compound  space group  functional  resistivity at 300 K [μΩ cm]
Y₃Ge₄  R-3m  ML-DFT (r2SCAN)  59